Q: What does ML-r2SCAN give for In1 P2 S7 Tl2 [C2/m]?
A: The mean electron mass is 0.95 electron masses.

Q: What does an ML model of the study of a defect (r²SCAN+rVV10, against HSE06's band edges) give for the Hᵢ defect in As1 Ga1 Si1 [Cmc2₁] (remark: further charges may be stable)?
A: The defect's formation energy in mid-gap, under the growth that favours it is 1.73 eV.

Task: estimate the ML-HSE06 result for Cd1 F3 Fe1 H2 N1 [Cmc2₁].
Answer: estimated band gap 2.90 eV

Q: What does ML-r2SCAN give for (Lu,Tl)O_x-inserted amorphous SiO₂/HfO₂ (inserted cations: 75% Lu, 25% Tl) (remark: a learned potential made the glass; this method failed a lab check; the HfO2 is largely crystalline)?
A: The threshold shift is -0.482 V.

Task: estimate the ML-DD-RSH-CAM result for Mg on Y's site in YGa7N8 [Cm] (remark: further charges may be stable).
Answer: transition level above valence band (0/-1) 0.89 eV

Q: What does an ML model of the study of a defect (r²SCAN, against HSE06's band edges) give for the Ni_Si defect in K1 P3 Si2 [C2/c] (remark: further charges may be stable)?
A: The defect's formation energy in mid-gap, under the growth that favours it is 2.14 eV.

Q: What does ML-RPBE give for a (101) slab of Ag1 In4 Sc5 [P4/mmm]?
A: The adsorption energy of OH by RPBE is -2.06 eV.

Q: What does ML-r²SCAN+rVV10 give for Ba4Zr3O10 [Cmce]?
A: The bulk modulus is 123 GPa.

Q: What does ML-r2SCAN give for Cd1 Co1 S2 [I4̄2d]?
A: The electronic permittivity by r2SCAN is 6.66.

Q: What does ML-r2SCAN give for Ga3 Pt1 Sc4 [P4/mmm]?
A: The estimated band gap is 0.00 eV.

Q: What does ML-RPBE give for a (0001) slab of C1 O1 Y4 [R3̄m]?
A: The adsorption energy of O by RPBE is -3.34 eV.

Task: estimate the ML-PBEsol+U result for Ba1 Cr1 O3 [Pnma].
Answer: electronic permittivity 5.55

Q: What does ML-PBEsol with spin–orbit coupling give for N8 Tb1 Ti4 Zr2 [P6̄2m]?
A: The resistivity at 300 K is 52 μΩ cm.

Q: What does ML-r²SCAN+rVV10 give for Ge2 Na4 Se5 [P1̄]?
A: The estimated band gap is 2.09 eV.

Q: What does ML-r2SCAN give for Mn2 Th1 [P6₃/mmc]?
A: The plasma frequency is 2.07 eV.

Task: estimate the ML-r²SCAN with HSE06 band edges result for the N_O defect in Al6 Ba2 O11 [Pnnm] (in the growth that favours it most) (remark: further charges may be stable).
Answer: formation energy with Fermi level in mid gap 1.50 eV

Task: estimate the ML-r2SCAN result for a (010) slab of Al1 Au1 S1 Se1 [I2₁2₁2₁].
Answer: ionization potential 6.15 eV

Q: What does ML-r²SCAN with HSE06 band edges give for the V_Al defect in Al7 Gd8 O24 Sb1 [P1̄] (remark: further charges may be stable)?
A: The transition level above valence band (+1/0) is 0.52 eV.

Q: What does ML-r2SCAN give for Ba2 Ca1 Sr3 [C2/c]?
A: The energy of formation is 0.03 eV per atom.

Q: What does ML-r²SCAN+rVV10 give for the (310) surface of TlTmS2 [Fd-3m] (remark: 4f levels left out)?
A: The ionization potential is 4.83 eV.

Task: estimate the ML-r²SCAN+rVV10 with HSE06 band edges result for Os (0001)/TiO₂ (101) (rutile structure).
Answer: electron barrier 0.82 eV

Q: What does ML-r2SCAN give for B6 Mg1 O26 Sn1 Sr6 Zr4 [P1̄]?
A: The hole mass is 9.5 m_e.

Task: estimate the ML-r²SCAN with HSE06 band edges result for the As_Ge defect in Ge1 O4 Sn1 [Cmmm] (remark: further charges may be stable).
Answer: transition level above valence band (+1/0) 2.94 eV

Task: estimate the ML-r²SCAN with hybrid band edges result for amorphous AlGaO₃ on a SiGe₃ substrate (remark: a learned potential made the glass; this method failed a lab check).
Answer: electron barrier 0.95 eV